Estimated by a model fitted to DFT

ML-estimated r²SCAN+rVV10 gives a Cmcm LaRh(010)/Pm$\bar{3}$m CuAu$_{3}$(111) stack a work of separation of 2.32 J/m².
ML-estimated r²SCAN+rVV10 gives P63/mmc SrIn2P2(0001) on R-3m KTbS2(0001) a work of separation of 0.36 J/m².
ML-estimated r²SCAN+rVV10 gives Pm-3m LaMg(100) on P6222 NbSi2(10-10) a work of separation of 2.95 J/m².
ML-estimated r²SCAN+rVV10 predicts that an I4/m Ti$_{5}$Te$_{4}$(110)/Cmcm ZrSi(001) stack has a work of separation of 1.27 J/m².
ML-estimated r²SCAN+rVV10 gives the interface between Ti(0001) and baddeleyite-structured ZrO$_{2}$(111) (remark: this method failed a lab check: a work of adhesion's change between two substrates) a work of separation of 2.8 J/m².
ML-estimated r²SCAN+rVV10 predicts that an I4/mmm NbPd$_{3}$(001)/Fm$\bar{3}$m KH(110) stack (remark: this method failed a lab check: work of separation) has a work of separation of 1.36 J/m².
ML-estimated r²SCAN+rVV10 predicts that a P6$_{3}$/mmc Mg(10$\bar{1}$0)/P$\bar{3}$m1 NiTe$_{2}$(0001) stack has a work of separation of 1.09 J/m².
ML-estimated r²SCAN+rVV10 predicts that a Pnma HfSi(110)/Fm$\bar{3}$m Na$_{2}$O(110) stack (remark: this method failed a lab check: work of separation) has a work of separation of 2.11 J/m².
ML-estimated r²SCAN+rVV10 gives Pm-3m TiRe(111) on P63/mmc AuSn(0001) a work of separation of 4.43 J/m².
ML-estimated r²SCAN+rVV10 gives Im-3m V(110) on Pm-3m FeNi3(111) a work of separation of 5.5 J/m².
ML-estimated r²SCAN+rVV10 predicts that a Cc Cu$_{2}$SnS$_{3}$(010)/Fm$\bar{3}$m NdN(100) stack has a work of separation of 1.36 J/m².
ML-estimated r²SCAN+rVV10 gives a Cmcm ZrTe$_{5}$(010)/Fm$\bar{3}$m ScSe(100) stack a work of separation of 0.55 J/m².
ML-estimated r²SCAN+rVV10 gives a P2$_{1}$/c MoO$_{2}$(100)/Cmcm SrSn(010) stack a work of separation of 1.34 J/m².
ML-estimated r²SCAN+rVV10 gives P63mc GaN(10-10) on Pbcn Rh2O3(100) a work of separation of 2.23 J/m².
ML-estimated r²SCAN+rVV10 gives a P2$_{1}$/c MoO$_{2}$(010)/P6/mmm YSi$_{2}$(10$\bar{1}$0) stack a work of separation of 1.94 J/m².
ML-estimated r²SCAN+rVV10 predicts that a C2/m TiO(001)/F$\bar{4}$3m BeSe(110) stack (remark: this method failed a lab check: work of separation) has a work of separation of 1.22 J/m².
ML-estimated r²SCAN+rVV10 gives a P$\bar{3}$m1 TiSe$_{2}$(0001)/Pm$\bar{3}$m LaPb$_{3}$(111) stack a work of separation of 0.8 J/m².
ML-estimated r²SCAN+rVV10 predicts that an I4$_{1}$md NbAs(101)/P6$_{3}$/mmc CuS(0001) stack has a work of separation of 2.55 J/m².
ML-estimated r²SCAN+rVV10 gives Sr(001) on BeAl2O4(100) (olivine structure) (remark: this method failed a lab check: a work of adhesion's change between two substrates) a work of separation of 2.1 J/m².
ML-estimated r²SCAN+rVV10 gives an I4/mmm Cs$_{2}$HgO$_{2}$(001)/Pa$\bar{3}$ PtAs$_{2}$(100) stack a work of separation of 0.38 J/m².
ML-estimated r²SCAN+rVV10 predicts that Pm-3m HfRu(110) on P63/mmc MnAs(10-11) has a work of separation of 3.05 J/m².
ML-estimated r²SCAN+rVV10 gives a Fm$\bar{3}$m Rb$_{2}$TeCl$_{6}$(100)/I23 Bi$_{12}$SiO$_{20}$(100) stack a work of separation of 0.35 J/m².
ML-estimated r²SCAN+rVV10 gives a Pm$\bar{3}$n Nb$_{3}$Au(110)/P4$_{1}$2$_{1}$2 SiO$_{2}$(001) stack (remark: this method failed a lab check: work of separation) a work of separation of 2.82 J/m².
ML-estimated r²SCAN+rVV10 predicts that cubic K₂PtCl₆ (111) covered by rhombohedral KHoS₂ (0001) has a work of separation of 0.43 J/m².